amorphous Si0.73Y0.2Ti0.07O1.9 / ML-r²SCAN+rVV10 (remark: a learned potential made the glass) / dens. 3.0 g/cc
amorphous Ga0.12Te0.65Se0.23 / ML-r²SCAN+rVV10 (remark: a learned potential made the glass) / dens. 5.4 g/cc
amorphous Ti0.5Ge0.13As0.37 / ML-r²SCAN+rVV10 (remark: a learned potential made the glass) / dens. 5.3 g/cc
amorphous Nd83Ti17 oxide / ML-r²SCAN+rVV10 (remark: a learned potential made the glass) / dens. 6.2 g/cc
amorphous Zn0.66Mg0.21Sn0.08Ga0.05O1.105 / ML-r²SCAN+rVV10 (remark: a learned potential made the glass) / dens. 5.2 g/cc
amorphous Co0.55Ni0.33B0.12 / ML-r²SCAN (remark: a learned potential made the glass) / dens. 8.6 g/cc
amorphous In0.17Al0.13Te0.35S0.35 / ML-r²SCAN+rVV10 (remark: a learned potential made the glass) / dens. 4.6 g/cc
amorphous Zr42Ni31Ta17Si10 oxide / ML-r²SCAN+rVV10 (remark: a learned potential made the glass) / dens. 5.8 g/cc
amorphous In0.5Si0.3Hf0.2O1.75 / ML-r²SCAN+rVV10 (remark: a learned potential made the glass) / dens. 6.1 g/cc
amorphous La0.09Ge0.48S0.43 / ML-r²SCAN+rVV10 (remark: a learned potential made the glass) / dens. 4.2 g/cc
amorphous Bi0.29Al0.24Ir0.14N0.33 / ML-r²SCAN (remark: a learned potential made the glass) / dens. 8.0 g/cc
amorphous Y19Se63Te18 / ML-r²SCAN+rVV10 (remark: a learned potential made the glass) / dens. 5.0 g/cc
amorphous Ta0.72Zr0.14Y0.14O2.29 / ML-r²SCAN+rVV10 (remark: a learned potential made the glass) / dens. 7.2 g/cc
amorphous Zn0.03Ge0.04Se0.93 / ML-r²SCAN+rVV10 (remark: a learned potential made the glass) / dens. 4.2 g/cc
amorphous Si65Hf24Mo11 oxide / ML-r²SCAN+rVV10 (remark: a learned potential made the glass) / dens. 4.0 g/cc
amorphous Si0.75P0.21Al0.04O2.085 / ML-r²SCAN+rVV10 (remark: a learned potential made the glass) / dens. 2.3 g/cc
amorphous La0.8Al0.1Si0.1O1.55 / ML-r²SCAN+rVV10 (remark: a learned potential made the glass) / dens. 5.8 g/cc
amorphous Sb62Ta31Ga7 oxide / ML-r²SCAN+rVV10 (remark: a learned potential made the glass) / dens. 6.4 g/cc
amorphous Ti0.55Zr0.16Fe0.11B0.18 / ML-r²SCAN (remark: a learned potential made the glass) / dens. 5.3 g/cc
amorphous SiCaOxNy (Si:Ca = 60:40, O:N = 66:34) / ML-r²SCAN+rVV10 (remark: a learned potential made the glass) / dens. 2.9 g/cc
amorphous Ge0.23Si0.06Sb0.09S0.62 / ML-r²SCAN+rVV10 (remark: a learned potential made the glass) / dens. 3.0 g/cc
amorphous Ta0.48La0.41Pb0.11O1.925 / ML-r²SCAN+rVV10 (remark: a learned potential made the glass) / dens. 7.4 g/cc
amorphous Si0.66P0.23Hf0.11O2.115 / ML-r²SCAN+rVV10 (remark: a learned potential made the glass) / dens. 2.9 g/cc
amorphous B0.53Hf0.27Li0.2O1.435 / ML-r²SCAN+rVV10 (remark: a learned potential made the glass) / dens. 4.6 g/cc